## Se12H16La3 [P-1]
ML-r²SCAN+rVV10 results
effective mass of holes: 4 mₑ